Predictions of a model fitted to DFT for materials that may not exist.

- tantalum(110)–zinc oxide (11−20) (wurtzite type) interface: ML-r²SCAN+rVV10 (remark: this method failed a lab check) separation work 2.8 J m⁻²
- a-Nb0.49Si0.46Mg0.05O2.2: ML-r²SCAN+rVV10 (remark: a learned potential made the glass) formation energy relative to the pure elements -2.9 eV/atom
- bismuth telluride (0001) [R-3m] with a hafnium oxide (011) [Pbca] overlayer: ML-r²SCAN+rVV10 (remark: this method failed a lab check) ideal work of separation (W_sep) 0.4 J m⁻²
- WP2Se7 (R-3m), (10-11) surface: ML-r²SCAN+rVV10 E_vac − E_F 5.3 eV
- monoclinic NaZr4Ag7Br21Cl3 (P2_1/c, no. 14): ML-r²SCAN+rVV10 bulk modulus B_0 20 GPa
- trigonal AlIr2Pt2 (P-3m1, no. 164): ML-LDA G 112 GPa
- Zr2RhAu (Amm2), (001) surface: ML-RPBE RPBE ΔE_ads(*N) -1.4 eV
- titanium(10-11)/ML α-In2Se3 (octahedral indium down) contact: ML-r²SCAN+rVV10 W_ad (unrelaxed) 6.5 J m⁻²
- germanium(110) [Fd-3m] with a Ni2In3(0001) [P-3m1] overlayer, lattice match 2: ML-r²SCAN+rVV10 (remark: this method failed a lab check) ideal work of separation (W_sep) 1.7 J m⁻²
- orthorhombic Rh2GaAs (Pmc2_1, no. 26): ML-r²SCAN+rVV10 estimated VBM–CBM gap 0.0 eV
- CrAm2O4 (I4/mmm): ML-r²SCAN+U E_form -2.9 eV/atom
- hexagonal Pd5Pt (P-62m, no. 189): ML-r²SCAN G 46 GPa
- HfFePtAg (F-43m): ML-r²SCAN E_form -0.3 eV/atom
- monoclinic Nb2Cu2B (Cm, no. 8): ML-r²SCAN room-temperature resistivity 34 μΩ-cm
- rhenium trioxide/β-Ga2O3(100) metal-semiconductor junction: ML-r²SCAN interfacial energy per unit area (γ_int) 0.8 J m⁻²
- triclinic Ba2Ra3Be5Zn5O15 (P-1, no. 2): ML-HSE06 estimated VBM–CBM gap 4.3 eV